Estimates for ideal, clean interfaces

formula & theory & remark & ideal work of separation [J m-2] \\
\hline
Ir (001) on top of C49-type TiSi$_{2}$ (001) & ML-estimated r2SCAN+rVV10 & this method has passed no lab check, and failed one on pairs that react & 5.3 \\
ZrMo$_{2}$ (111)/bcc W (110) interface & ML-estimated r2SCAN+rVV10 & - & 6 \\
Pd (001) on top of ReB$_{2}$ (11$\bar{2}$0) & ML-estimated r2SCAN+rVV10 & this method has passed no lab check, and failed one on pairs that react & 4.7 \\
SrSb$_{2}$O$_{6}$ (11$\bar{2}$0)/La$_{4}$Ti$_{3}$O$_{12}$ (0001) interface & ML-estimated r2SCAN+rVV10 & - & 1.4 \\
P63/mmc Zn(0001) on I41/a SrMoO4(101) & ML-estimated r2SCAN+rVV10 & this method failed a lab check: work of separation & 0.6 \\
Pt (111)/SiS$_{2}$ (100) interface & ML-estimated r2SCAN+rVV10 & this method failed a lab check: work of separation & 1.1 \\
ThP (100)/AuSn (10$\bar{1}$1) interface & ML-estimated r2SCAN+rVV10 & - & 1.6 \\
Pt (100)/V$_{3}$Sb (110) interface & ML-estimated r2SCAN+rVV10 & - & 6.8 \\
BaAg$_{5}$ (0001)/AuSn$_{4}$ (001) interface & ML-estimated r2SCAN+rVV10 & - & 1.3 \\
hexagonal BN (0001)/BeF$_{2}$ (01$\bar{1}$1) interface & ML-estimated r2SCAN+rVV10 & - & 0.3 \\
Sr (10$\bar{1}$1)/RbDyO$_{2}$ (10$\bar{1}$4) interface & ML-estimated r2SCAN+rVV10 & this method failed a lab check: work of separation & 0.9 \\
PtGe$_{2}$ (010)/TiB (101) interface & ML-estimated r2SCAN+rVV10 & - & 3.6 \\
SiO$_{2}$ (001) [I$\bar{4}$2d]/Pr$_{2}$O$_{2}$S (0001) interface & ML-estimated r2SCAN+rVV10 & - & 2.3 \\
Pm-3m ScPd3(110) on F-43m BP(110) & ML-estimated r2SCAN+rVV10 & this method failed a lab check: work of separation & 2.7 \\
P6/mmm YCu5(11-21) on C2/m Sc2Si2O7(110) & ML-estimated r2SCAN+rVV10 & this method failed a lab check: work of separation & 1.1 \\
I4/m Nb21S8(100) on R-3 MgPSe3(0001) & ML-estimated r2SCAN+rVV10 & this method failed a lab check: work of separation & 2.1 \\
R-3m CdCl2(0001) on Fdd2 Au2O3(010) & ML-estimated r2SCAN+rVV10 & - & 0.7 \\
Co$_{2}$MnSi (111)/BaZnOS (110) interface & ML-estimated r2SCAN+rVV10 & this method failed a lab check: work of separation & 2.1 \\
WC (11$\bar{2}$0)/RuB$_{2}$ (100) interface & ML-estimated r2SCAN+rVV10 & - & 4.1 \\
MoN (11$\bar{2}$0)/SnWO$_{4}$ (010) interface & ML-estimated r2SCAN+rVV10 & this method failed a lab check: work of separation & 1.3 \\
P42/mnm MgSb2O6(001) on P42/mnm SnO2(110) & ML-estimated r2SCAN+rVV10 & - & 2 \\
YGe (111)/SrZrN$_{2}$ (10$\bar{1}$4) interface & ML-estimated r2SCAN+rVV10 & this method failed a lab check: work of separation & 1.1 \\
Al (110)/Cu$_{3}$TaTe$_{4}$ (110) interface & ML-estimated r2SCAN+rVV10 & this method failed a lab check: work of separation & 0.7 \\
Ag$_{2}$BaSnS$_{4}$ (010)/TlBiS$_{2}$ (0001) interface & ML-estimated r2SCAN+rVV10 & - & 0.3 \\
P63/mmc Be(0001) on P63/mmc NiSb(10-10) & ML-estimated r2SCAN+rVV10 & - & 1.2 \\
SrMg (111)/CaSe (100) interface & ML-estimated r2SCAN+rVV10 & this method failed a lab check: work of separation & 0.6 \\
Fm-3m Au(100) on Pm-3m TiRu(110) & ML-estimated r2SCAN+rVV10 & - & 3.6 \\
PrPt$_{2}$ (111)/NiSi$_{2}$ (111) interface & ML-estimated r2SCAN+rVV10 & - & 3.1 \\
LuN (100)/Ca$_{2}$Ta$_{2}$O$_{7}$ (100) interface & ML-estimated r2SCAN+rVV10 & - & 1 \\
CsPbCl$_{3}$ (100)/Co$_{3}$O$_{4}$ (100) interface & ML-estimated r2SCAN+rVV10 & - & 1.2 \\
Re (0001)/MgTi$_{2}$O$_{5}$ (001) interface & ML-estimated r2SCAN+rVV10 & this method failed a lab check: work of separation & 1.9 \\
Hf$_{2}$Te (100)/CrB (111) interface & ML-estimated r2SCAN+rVV10 & - & 2.7 \\